# Learned estimates of DFT results for possibly hypothetical materials (not first-principles results)

β-Al0.75Ga1.25Te3/β-Al1.25Ga0.75O3 on β-Ga2O3(010) by an ML model of a dielectric-dependent hybrid with spin–orbit coupling (remark: this method failed a lab check) -> barrier height for holes going from β-Al0.75Ga1.25Te3 to β-Al1.25Ga0.75O3 0.60 eV
NASICON-type NaHf2(AsO4)3, selenium substitutional on arsenic by ML-r2SCAN with HSE06 band edges (remark: further charges may be stable) -> transition level ε(+1/0) measured from the VBM 3.75 eV
Ni2Pd2Cu in Cmmm by ML-r2SCAN meta-GGA -> formation enthalpy 0.03 eV/atom
NdZn5 in P6/mmm by ML-r2SCAN meta-GGA -> electron-phonon resistivity at 300 K 24.6 micro-ohm cm
Lu2MnInGe2O12 in P21/m by ML-r2SCAN+U -> clamped-ion dielectric permittivity ε(∞) 5.41
Mg3[BPN4(NH)3]2·6H2O in P-1 by ML-r2SCAN+rVV10 -> bulk modulus K 44.6 GPa
Mg2Pd3Cu in R-3m by ML-r2SCAN meta-GGA -> shear modulus G 44.3 GPa
amorphous B40Ca28Zr21Si11 oxide by ML-r2SCAN+rVV10 (remark: a learned potential made the glass) -> formation energy E_f -3.11 eV/atom
MgS in Fm-3m, carbon substitutional on sulfur by an ML model of the study of a defect (r2SCAN, against HSE06's band edges) (remark: further charges may be stable) -> defect formation energy for a midgap Fermi level, minimized over the allowed atomic chemical potentials 3.31 eV
Pa3HgAt9Br2 in Cmc2_1 by ML-r2SCAN+rVV10 -> electron effective mass 7.9 m0
Ba4GdSbO8 in Cmmm by ML-HSEsol -> estimated band-gap energy 4.51 eV
tetragonal Mo3B2(100)/HfO2(010) (Pbca) Schottky contact by ML-r2SCAN+rVV10 with HSE06 band edges (remark: this method failed a lab check) -> Schottky barrier to the conduction band 1.67 eV
Sr2PdIrO6 in C2/m by ML-r2SCAN meta-GGA (remark: without LO-TO splitting) -> ω_max(Γ) 713 cm⁻¹
amorphous Al51Ta30Si19 oxide by ML-r2SCAN meta-GGA (remark: a learned potential made the glass) -> estimated Eg (with band tails) 3.83 eV
NdGeBO5 in P2_1/c, native neodymium interstitial by ML-HSE06 hybrid DFT (remark: further charges may be stable; 4f levels left out) -> transition level ε(+1/0) measured from the VBM 4.78 eV
SrMgCu2Mo4O16 in Pca2_1 by ML-r2SCAN and HSE06 -> clamped-ion dielectric permittivity ε(∞) 3.54
LuYS3 in P-1 by ML-r2SCAN+rVV10 -> electron effective mass 0.66 m0
YZn3As3 in P6_3mc by ML-r2SCAN+rVV10 -> formation enthalpy -0.67 eV/atom
K4Sn5O12 in P-3m1 by ML-r2SCAN meta-GGA -> Tr(κL)/3 of the isotopically pure material at 300 K (BTE, r2SCAN functional) 5.2 W m-1 K-1
amorphous Ti70B20Si7Al3 oxide by ML-r2SCAN meta-GGA (remark: a learned potential made the glass) -> dielectric constant κ (static) 18.7
Ni in P6_3/mmc, dilute limit of P doping by ML-r2SCAN meta-GGA -> solution energy relative to the elemental solute -1.01 eV
MnTa5Ge7 in Imm2 by ML-r2SCAN meta-GGA -> formation enthalpy -0.22 eV/atom
GaN/In0.25Al0.3125Ga0.4375N on Al0.125Ga0.875N(10−10) by ML-HSE06 with spin–orbit coupling (remark: this method failed a lab check) -> barrier height for electrons going from GaN to In0.25Al0.3125Ga0.4375N -0.30 eV
AuPb on an a-SiO2 substrate by ML-r2SCAN meta-GGA (remark: a learned potential made the glass; this method failed a lab check) -> metal gate effective work function 3.85 eV